Estimated by a model fitted to DFT

Compound; Space group; Case; Method; Remark; Result
bulk hexagonal BN; -; substitutional Ta on the B site and the Sb-on-B substitution side by side; ML-HSE06; shallow levels aren't counted; location of ε(-1/-2) above the valence band edge 5.06 eV
GaP; F-43m; Ta_Ga–V_Ga pair [-1], zinc-blende; ML-predicted r2SCAN; -; hopping barrier for long-range diffusion 2.25 eV
wurtzite GaN; -; Lu(i)^+3; ML-predicted HSE06; -; rate-limiting migration barrier 1.52 eV
zinc-blende SiGe; F-43m; nearest-neighbor pair of a fluorine atom at an interstitial site and oxygen on the silicon site, an ordered alloy; ML-predicted HSE06; -; defect-pair binding energy for O_Si(+1) + F_i(-1) → O_Si–F_i(0) 1.54 eV
baddeleyite-type HfO2; -; 1NN complex of the Be_Hf substitutional defect with substitutional In on the Hf site; ML-predicted HSE06; shallow levels aren't counted; energy of the +1/0 transition below the conduction band bottom 5.05 eV
Si3N4; -; +1 state of interstitial Sb, β-phase; ML-estimated HSE06; -; kinetic barrier to long-range diffusion 0.1 eV
zircon, ZrSiO4; -; diffusing C interstitials in the 0 charge state; estimated r2SCAN; -; diffusion barrier 1.74 eV
diamond-cubic Ge; -; interstitial vanadium neighboring a substitutional Zn atom; surrogate HSE; -; binding energy (n-type limit, E_F = E_c, positive = bound) 0.85 eV